Estimates for ideal, clean interfaces

Compound	Theory	Remark	Work of separation [J/m²]
Pnma Co2Si(001) on P6/mmm La10Si8O3(10-10)	ML-predicted r²SCAN+rVV10	-	2.9
defect chalcopyrite zinc aluminum selenide (100)/tetragonal tin monoxide (001)	ML-predicted r²SCAN+rVV10	-	0.2
Pm-3m VTc(100) on P63mc AlN(10-10)	ML-predicted r²SCAN+rVV10	this method failed a lab check: work of separation	2.8
cubic thorium mononitride (100)/hexagonal molybdenum mononitride (101̄0)	ML-predicted r²SCAN+rVV10	-	3
molybdenum disilicide (101)/lithium (110) interface	ML-predicted r²SCAN+rVV10	this method has passed no lab check, and failed one on pairs that react	2.3
tetragonal Sr₂ZnN₂ (001)/trigonal praseodymium oxysulfide (011̄1)	ML-predicted r²SCAN+rVV10	-	1.1
cubic yttrium phosphide (100)/MAX-phase Ti₂AlN (101̄0)	ML-predicted r²SCAN+rVV10	-	1.2
cubic strontium fluoride (110)/tetragonal zinc tin phosphide (101)	ML-predicted r²SCAN+rVV10	-	0.5
P63/mmc Ti2AlN(10-10) on Fd-3m TiW(100) [bcc (100)]	ML-predicted r²SCAN+rVV10	-	2.3
Fm-3m Ac(111) on P63mc BeO(10-10)	ML-predicted r²SCAN+rVV10	this method failed a lab check: work of separation	0.9
tetragonal titanium trialuminide (112)/orthorhombic antimony selenide (100)	ML-predicted r²SCAN+rVV10	this method failed a lab check: work of separation	1.3
orthorhombic Y₃Ge₄ (001)/hexagonal molybdenum mononitride (101̄1)	ML-predicted r²SCAN+rVV10	-	3.1